Machine-learning estimates, not calculations

| Compound | Symmetry | Case | Functional | Remark | Result |
|---|---|---|---|---|---|
| rock-salt magnesia | - | Ni–Cd complex (Ni_{i}–Cd_{Mg}) | ML-estimated HSE06 | shallow levels aren't counted | trap level E_t − E_v (+2/+3) 0.34 eV |
| diamond cubic elemental silicon | - | P–K complex (PSi–KSi) | ML-estimated HSE06 | - | E_b (positive means attraction) for K_{Si}⁻² + P_{Si}⁺¹ → (K_{Si}–P_{Si})⁻¹ 1.74 eV |
| InGaZnO4 | P2/m | Be on Ga's site next to Ti on In's site, an ordered alloy | ML-predicted HSE06 | - | E_b (positive means attraction) for neutral defects 2.55 eV |
| wurtzite aluminium nitride | #186 | Zn–Te complex (ZnAl–TeN) | ML-HSE06 | - | E_b (positive means attraction) for Te_{N}⁺¹ + Zn_{Al}⁻¹ → (Te_{N}–Zn_{Al})⁰ 1.17 eV |
| 4H-carborundum | - | vacancy–Pt complex (VC–PtC) | estimated HSE06 | - | E_b (positive means attraction) for Pt_{C}⁰ + v_{C}⁺¹ → (Pt_{C}–v_{C})⁺¹ 2.61 eV |
| BeO (beryllia) | #186 | Mo_{i} diffusion, wurtzite, +2 charge state | ML-estimated r2SCAN | - | migration barrier 2.19 eV |
| low quartz (silicon dioxide) | - | Cu–Cu complex (Cu_{i}–Cu_{i}) | estimated HSE06 | shallow levels aren't counted | trap level E_t − E_v (−2/0) 7.12 eV |
| alpha-Al2O3 | R-3c | Fe on Al's site next to interstitial Cu | surrogate HSE06 | shallow levels aren't counted | trap depth E_c − E_t (+2/+3) 7.54 eV |